Rough figures, taken from calculations and perturbed at random

With approximate hybrid DFT (HSE06), we obtain for a nearest-neighbor Ta_Hf–Hᵢ pair in HfO₂ (space group Pca2₁) an association energy (positive = bound) for (Ta_Hf-Hᵢ) (q = -3) formed from Ta_Hf (q = -2) + Hᵢ (q = -1) of 0.16 eV.